{"formula": "amorphous Si₂₀.₁Y₇.₉Al₇.₉O₆₄", "xc": "ML-r2SCAN with HSE06's shift", "remark": "a learned potential made the glass; this method failed a lab check", "predicted optical band gap E_g from the Tauc plot [eV]": 6.5}
{"formula": "UCuP2", "sg": "I4/mmm", "case": "(116) surface", "xc": "ML-r²SCAN", "WF [eV]": 3.9}
{"formula": "junction between AgNb₀.₅Ta₀.₅O₃ and Sr₀.₅Ba₀.₅HfO₃, pseudomorphic on LaGaO₃(001)", "xc": "an ML model of a dielectric-dependent hybrid+SOC", "remark": "this method failed a lab check", "ΔE_v (first layer relative to the second layer) [eV]": 1.1}
{"formula": "amorphous phosphorus-tellurium-selenium (16 at.% P, 61 at.% Te and 23 at.% Se)", "xc": "ML-r2SCAN+rVV10", "remark": "a learned potential made the glass", "energy of formation [eV atom⁻¹]": 0.1}